Machine-learning estimates, not calculations

diamond cubic Si [Fd-3m], Ag_Si-V_Si pair by estimated HSE06 (remark: shallow levels aren't counted) → E(+1/0) − E_VBM 0.14 eV